A fitted model's guesses for known or invented materials (not simulated directly).

When BiGaNa3Sb in C2 is calculated with ML-r2SCAN+D4, the bulk modulus is 22.1 GPa.
When Al4InSb5 in R3m is calculated with ML-r2SCAN+rVV10, the bulk modulus is 55 GPa.
When Hg3AgK in Cmcm is calculated with ML-DFT-r2SCAN, the bulk modulus is 28.8 GPa.
When Ba2Fe3Ru in P63/mmc is calculated with ML-DFT-PBEsol, the bulk modulus is 53 GPa.
We ran ML-DFT-r2SCAN on AlAg5Ge2 in Pmm2 and found that its bulk modulus is 90 GPa.
When InCoCe in P-62m is calculated with ML-DFT-r2SCAN, the bulk modulus is 77 GPa.
When AlMoP3O12 in R-3 is calculated with ML-DFT-r2SCAN, the bulk modulus is 66 GPa.
When GaPt4Ge in P2/m is calculated with ML-DFT-r2SCAN, the bulk modulus is 196 GPa.
When ZrLi11As5 in Cm is calculated with ML-DFT-r2SCAN, the bulk modulus is 38.3 GPa.
When Cr3Ta2P in P6_3/mmc is calculated with ML-DFT-r2SCAN, the bulk modulus is 266 GPa.
When ThCu2Cs2S4 in C2/m is calculated with ML-r2SCAN+D4, the bulk modulus is 38.7 GPa.
When CsY2Ti2N5 in P63/mmc is calculated with ML-DFT-r2SCAN, the bulk modulus is 140 GPa.